Output of a DFT surrogate for materials that may not exist

When GaVO4(100) surface (I41md, #109) is calculated with ML-r²SCAN, the E_vac − E_VBM is 7.54 eV. We ran ML-r²SCAN on Mg2Ge3O8(210) surface (P4332, #212) (from the bulk band edges) and found that its E_vac − E_VBM is 7.86 eV. We ran ML-r²SCAN with HSE06 band edges on Cl replacing S in AgNiSbS3 (P212121, #19) (remark: further charges may be stable) and found that its transition level ε(+/0) measured from the VBM is 1.00 eV. When Tl2Ca3I8 (C2/m, #12) is calculated with ML-HSE06, the estimated E_g is 4.36 eV. We ran ML-r²SCAN+rVV10 with HSE06 band edges on a trigonal Ti2O (0001) contact on monoclinic As2Te3 (201) (remark: this method failed a lab check) and found that its n-type Schottky barrier height is 0.18 eV. We ran ML-r²SCAN+D3 on amorphous Si13Se87 (remark: a learned potential made the glass) and found that its formation energy is -0.09 eV atom⁻¹. We ran ML-r²SCAN on amorphous (ZrO2)0.92(TiO2)0.08 (remark: a learned potential made the glass) and found that its static dielectric constant is 24.4. When amorphous (SnO2)0.76(TeO2)0.24 is calculated with ML-r²SCAN (remark: a learned potential made the glass), the static dielectric constant is 15.3. We ran ML-r²SCAN+rVV10 on SnYBiSe4(001) surface (P2/m, #10) and found that its surface formation energy is 0.20 J/m^2. We ran ML-r²SCAN on Zn3La4O9 (R3m) and found that its average electron effective mass is 0.60 m0. We ran ML-r²SCAN with HSE06 band edges on IrSn on α-Ga2O3(0001) (remark: this method failed a lab check) and found that its n-type Schottky barrier height is 1.45 eV. When amorphous Ge32Te48Se20 is calculated with ML-r²SCAN+D3 (remark: a learned potential made the glass), the formation energy is -0.01 eV atom⁻¹. When amorphous Te21Se79 is calculated with ML-HSE06 (remark: a learned potential made the glass), the estimated band gap E_g excluding band-tail states is 1.71 eV. We ran ML-r²SCAN+rVV10 on amorphous Si0.75Li0.25O0.864N0.507 (remark: a learned potential made the glass) and found that its density is 2.56 g/cm^3. We ran an ML model of a learned potential on amorphous Al70As27Ti3 oxynitride with 38% N and found that its density is 3.46 g/cm^3. We ran ML-r²SCAN with HSE06 band edges on interstitial O in BaSi2BrNO8 (P21/c, #14) (remark: further charges may be stable) and found that its transition level ε(0/-) measured from the VBM is 2.40 eV.